Machine-learning estimates for known or invented materials:

When interstitial Nb (Nbᵢ) in MgNb₆O₁₆ [Cm, no. 8] is calculated with ML-r2SCAN with HSE06 band edges (remark: further charges may be stable), the (0/+) defect level above the top of the valence band is 3.54 eV.
When Li-site Zn (Zn_Li) in Li₂MgBr₄ [Cmmm, no. 65] is calculated with ML-HSE06 (remark: further charges may be stable), the (0/+) defect level above the top of the valence band is 4.08 eV.
We ran ML-DD-RSH-CAM on Al-site Si (Si_Al) in ordered HfMg₀.₄Zn₀.₆Al₂N₄ [I4̄2m, no. 121] (remark: further charges may be stable) and found that its (0/+) defect level above the top of the valence band is 3.98 eV.
When interstitial Be in BeCdSi2P4 [I-4] is calculated with ML-HSE06 (remark: further charges may be stable), the (0/+) defect level above the top of the valence band is 1.77 eV.